README: all listed values are machine-learned estimates of what the stated method would give and should not be cited as calculations or measurements. Some random noise has been added.

Checked the ML-estimated r2SCAN+rVV10 interfacial work of separation for an interface holding 1/2 ML of O between Be(0001) and B-ended aluminium diboride-type TaB2(0001) (remark: this method has passed no lab check, and failed one on pairs that react) and got 1.6 J/m2.
Result for the Cr(110)/NbN(110) (rock salt structure) boundary decorated with 10.4 F atoms per square nanometre (remark: this method has passed no lab check, and failed one on pairs that react), ML-estimated r2SCAN+rVV10 level, relaxed adhesion energy (work per area to split the interface, minimized over which surface keeps the impurity): 1.37 J/m2.
For a system consisting of molybdenum disilicide-type WSi2(110) covered first with 7.8e14 F atoms per square centimetre and then with Pb(001) (remark: this method has passed no lab check, and failed one on pairs that react), the ML-estimated r2SCAN+rVV10 relaxed separation work is 1.0 J/m2.
For a system consisting of fluorite-type NiSi2(111) coated with TiAl(101), with 3/4 ML of C at the boundary (remark: not checked against measurements), the ML-estimated r2SCAN relaxed work of separation is 2.05 J/m².
The table lists the ML-estimated r2SCAN relaxed adhesion energy (work per area to split the interface, minimized over which surface keeps the impurity) for an interface holding O at 1/4 monolayer coverage between CuAu(101) and HfO2(101) (tetragonal zirconia structure) (remark: not checked against measurements) as 0.9 J/m².
With the ML-estimated r2SCAN+rVV10 functional, the work of separation after relaxation for Co(0001) on HfO2(111) (baddeleyite structure) with Mg at a dose of 8.2e14 cm^-2 trapped beneath the film (remark: this method failed a lab check: a work of adhesion's change between two substrates) works out to about 1.15 J/m².
ML-estimated r2SCAN+rVV10 | a film of Cr(110) on ZnO(10-10) (wurtzite structure) with 1.2e15 atoms/cm² of O at the interface (remark: this method failed a lab check: a work of adhesion's change between two substrates) | relaxed film-substrate work of separation | 0.7 J/m²
Modelling the Y(0001)/anti-CdI2-type Ta2C(01-11) boundary decorated with Cl at 7.2 atoms per nm² (remark: not checked against measurements) with ML-estimated r2SCAN, one finds that the interfacial work of separation (both surfaces relaxed, impurity retained by the one that binds it more strongly) is 0.2 J/m2.
Using ML-estimated r2SCAN, we find that the relaxed separation work for a layer of CuZn(110) on a substrate of TaN(001) (rock salt structure) with Mg at an areal density of 10.4 nm^-2 sandwiched between them (remark: not checked against measurements) is 1.33 J/m2.
The predicted relaxed work of separation for the TiN(001)/La-ended X1 oxyorthosilicate-type La2SiO5(010) junction incorporating F at 0.35 monolayer coverage (remark: this method failed a lab check: a work of adhesion's change between two substrates), using ML-estimated r2SCAN+rVV10, is 1.78 J/m2.
This section concerns Cr(110) deposited over 0.44 ML of S on HfO2(101) (tetragonal zirconia structure) (remark: not checked against measurements), whose relaxed work of separation (impurity left on the energetically preferred surface) in ML-estimated r2SCAN is 0.41 J/m2.
Property: relaxed work of adhesion; system: a layer of Au(001) on a substrate of rhombohedral trifluoride-type AlF3(01-12) with 13.3 atoms/nm² of C sandwiched between them (remark: this method failed a lab check: a work of adhesion's change between two substrates); ML-estimated r2SCAN+rVV10 value: about 0.46 J/m².
